These calculated values have been blurred a little, so none is exact.

The dopant segregation energy (interface minus Si bulk) that approximate r²SCAN assigns to Se substituting for Ge or Si at the Ge/Si(111) heterointerface (1.95×10¹⁴ cm⁻²) is 0.1 eV.
Method: approximate r²SCAN; property: energy of segregation to the interface from within GaAs; structure: Te in place of As at the interface of AlAs on GaAs(001) (0.78×10¹⁴ per cm²); value: 0.06 eV.
Note that the approximate r²SCAN energy of segregation to the interface from within Si0.75Ge0.25 for O as an interstitial at the interface of Si0.75Ge0.25 on Si(110) (1.19×10¹⁴ per cm²) (remark: the alloy is an ordered stand-in) is about 0.02 eV.
System: B replacing Al, Ga or In at the interface of In0.5Al0.5P grown on (001) In0.5Ga0.5P (1.55×10¹⁴ cm⁻²); functional: approximate r²SCAN; energy of segregation to the interface from within In0.5Al0.5P: about -0.08 eV.
According to approximate r²SCAN, the energy of segregation to the interface from within Si0.75Ge0.25 for arsenic occupying Ge or Si lattice sites at the interface of Si0.75Ge0.25 on (001)-oriented silicon (0.84×10¹⁴ cm⁻²) (remark: the alloy is an ordered stand-in) equals about 0.1 eV.
In the approximate r²SCAN description of In0.25Ga0.75As on GaAs(001) with F incorporated interstitially at the interface (0.78×10¹⁴ cm⁻²), the energy of segregation to the interface from within GaAs is -0.20 eV.
For reference, the approximate HSE energy of segregation to the interface from within In0.5Al0.5As for the In0.5Al0.5As/In0.5Ga0.5As(001) heterostructure with an interfacial As atom replaced by Bi (1.44×10¹⁴ cm⁻²) is -0.2 eV.
[approximate r²SCAN] The energy of segregation to the interface from within Si0.5Ge0.5 for thallium occupying Ge or Si lattice sites at the interface of Si0.5Ge0.5 on (001)-oriented silicon (1.69×10¹⁴ cm⁻²) (remark: the alloy is an ordered stand-in) is about 0.05 eV.
Checked the approximate HSE energy of segregation to the interface from within GaN for scandium substituted for gallium or indium at the interface between In0.25Ga0.75N and the GaN(0001) substrate (2.85×10¹⁴ cm⁻²) (remark: a nearly equal site gives another shift) and got -0.1 eV.
Approximate r²SCAN puts the energy of segregation to the interface from within GaAs for tin substituted for aluminum or gallium at the interface between AlAs and the GaAs(001) substrate (1.56×10¹⁴ cm⁻²) at -0.03 eV.
In the case of F_i at the Si/Si0.75Ge0.25(001) heterointerface (1.66×10¹⁴ cm⁻²) (remark: the alloy is an ordered stand-in), the energy of segregation to the interface from within Si0.75Ge0.25 from approximate r²SCAN is 0.0 eV.
